# Values estimated by a neural network (not calculations)

Calculations on a crystalline Ni3TiN4 gate electrode on a-HfO2, with 4.5 O/nm² at the interface with ML-r2SCAN (remark: a learned potential made the glass; this method failed a lab check) yield an effective gate work function φ_m,eff of 4.9 eV.
With ML-r2SCAN, we obtain for a largely disordered Tl3Ni gate electrode on a-ZrO2 (remark: a learned potential made the glass; this method failed a lab check) an effective gate work function φ_m,eff of 3.9 eV.